These calculated values have been blurred a little, so none is exact

Q: What does approximate r2SCAN give for vacancy-mediated S diffusion in C (space group Fd-3m) (diamond-cubic, on C's site, paired with a vacancy of C, charge 0) (remark: The program warned of excitonic_instability at the lowest form or on the highest hop, so an electronic state may not be the lowest)?
A: The energy barrier for diffusion (excluding formation) (in all three dimensions) is 8.14 eV.

Q: What does approximate HSE06 give for F migration by the interstitial mechanism in GeO2 (space group P3121) (α-quartz, charge +1)?
A: The migration barrier (along [0 0 1]) is 1.57 eV.

Task: estimate the approximate r2SCAN result for diffusing Au interstitials [+3] in HfO2 (space group Pca21) (polar orthorhombic).
Answer: hopping barrier for long-range diffusion (along [0 0 1]) 2.06 eV

Q: What does approximate r2SCAN give for diffusing As interstitials in the +1 charge state in BN (hexagonal, unpaired electrons: 2)?
A: The rate-limiting migration barrier (within the (0 0 1) plane) is 0.26 eV.

Q: What does approximate r2SCAN give for interstitial Ge atoms in the 0 charge state in BeO (space group P63mc) (wurtzite)?
A: The migration barrier (within the (0 0 1) plane) is 0.8 eV.

Q: What does approximate r2SCAN give for migration of interstitial In in Si3N4 (space group P63/m) (β-phase, charge +1)?
A: The diffusion barrier (along [0 0 1]) is 0.17 eV.

Task: estimate the approximate r2SCAN result for the -2 state of Zr substituting Ga and migrating via a Ga vacancy in zinc-blende GaAs.
Answer: migration barrier (in all three dimensions) 2.17 eV

Q: What does approximate r2SCAN give for interstitial Ag diffusion in MoS2 (space group P63/mmc) (bulk 2H, charge +1)?
A: The migration energy (within the (0 0 1) plane) is 0.91 eV.

Task: estimate the approximate r2SCAN result for P_Si–V_Si pair in charge state 0 in SiC (space group F-43m) (3C, unpaired electrons: 1).
Answer: migration barrier (in all three dimensions) 5.17 eV

Q: What does approximate HSE06 give for vacancy-mediated Cl diffusion in SnO (space group P4/nmm) (tetragonal, on O's site, paired with a vacancy of O, charge +1)?
A: The hopping barrier for long-range diffusion (within the (0 0 1) plane) is 1.91 eV.

Q: What does approximate r2SCAN give for H in interstitial configuration with charge +1 in InGaZnO4 (space group P2/m) (ordered crystalline)?
A: The hopping barrier for long-range diffusion (along [0 1 0]) is 0.07 eV.

Task: estimate the approximate r2SCAN result for Na migration by the interstitial mechanism in ZrSiO4 (space group I41/amd) (zircon-type, charge +1).
Answer: diffusion barrier (along [0 0 1]) 0.43 eV